Machine-learning estimates, not calculations

Calculations on Hf substituting for Ga next to the Cr interstitial (Hf_Ga–Cr_i) in hexagonal gallium nitride with ML-predicted HSE yield a binding energy (positive if they attract) (Hf_Ga(+1) + Cr_i(+1) → Hf_Ga–Cr_i(+2)) of -0.26 eV.
With estimated HSE, we obtain for P substituting for O next to the Na interstitial (P_O–Na_i) in cuprite copper(I) oxide a binding energy (positive if they attract) (P_O(-1) + Na_i(+1) → P_O–Na_i(0)) of 0.75 eV.
With ML-HSE, we obtain for Mg on Zr's site next to Y on Zr's site in monoclinic ZrO2 (space group P21/c) a binding energy (positive if they attract) (Fermi level at the host's own trapped hole's level) of 0.72 eV.
Calculations on Al on Mo's site next to interstitial K in 2H-MoS2 (space group P63/mmc) with surrogate HSE yield a binding energy (positive if they attract) (Fermi level at the conduction band's bottom) of 1.36 eV.